Surrogate-model predictions

crystal & theory & remark & work of separation [J/m²] \\
\hline
P63/mmc MnAs(10-11) on P-62m Pd2Si(0001) & estimated r²SCAN+rVV10 & - & 2.18 \\
Sr2Ru3O10 (100) (C2/m)/HfIr3 (111) (Pm-3m) interface & estimated r²SCAN+rVV10 & - & 2.32 \\
Al3Sc(111) on N-ended Ta2N(11−21) (ε-Fe2N structure) & estimated r²SCAN+rVV10 & this method has passed no lab check, and failed one on pairs that react & 2.39 \\
Ti6Ge5 (110) (Ibam)/LuIr2 (111) (Fd-3m) interface & estimated r²SCAN+rVV10 & - & 4.43 \\
I4/mcm Co2B(101) on Cmcm BaPd(010) & estimated r²SCAN+rVV10 & - & 1.89 \\
P213 PtAl(100) on Fm-3m Au(111) & estimated r²SCAN+rVV10 & - & 2.52 \\
NbN (10-10) (P-6m2)/YCu5 (0001) (P6/mmm) interface & estimated r²SCAN+rVV10 & - & 2.81 \\
Ce (001) bonded to PtSi (111) & estimated r²SCAN+rVV10 & this method has passed no lab check, and failed one on pairs that react & 3.36 \\